Surrogate-model predictions

surrogate HSE06 predicts that substitutional phosphorus on the gallium site neighboring substitutional tantalum on the gallium site in beta-gallium oxide has a binding energy (positive if they attract) (P_Ga(0) + Ta_Ga(+1) → P_Ga–Ta_Ga(+1)) of 0.49 eV.

ML-HSE06 gives substitutional calcium on the hafnium site neighboring substitutional tungsten on the hafnium site in ferroelectric orthorhombic hafnium oxide a binding energy (positive if they attract) (Ca_Hf(-2) + W_Hf(+1) → Ca_Hf–W_Hf(-1)) of 0.57 eV.

ML-HSE06 gives Ba on Hf's site next to Y on Zr's site in HfZrO4 (Pc) (an ordered alloy) a binding energy (positive if they attract) (Ba_Hf(0) + Y_Zr(-1) → Ba_Hf–Y_Zr(-1)) of 0.2 eV.

ML-predicted HSE06 gives substitutional fluorine on the nitrogen site neighboring copper at an interstitial site in GaN (gallium nitride) a binding energy (positive if they attract) (F_N(+2) + Cu_i(+1) → F_N–Cu_i(+3)) of -0.84 eV.

ML-estimated HSE06 predicts that substitutional molybdenum on the carbon site neighboring substitutional tantalum on the carbon site in 4H-silicon carbide (P6_3mc) has a binding energy (positive if they attract) (Mo_C(+2) + Ta_C(+1) → Mo_C–Ta_C(+3)) of -0.3 eV.

ML-predicted HSE06 predicts that substitutional carbon on the aluminum site neighboring substitutional lithium on the aluminum site in α-alumina (R-3c) has a binding energy (positive if they attract) (Fermi level at the valence band's top) of 0.42 eV.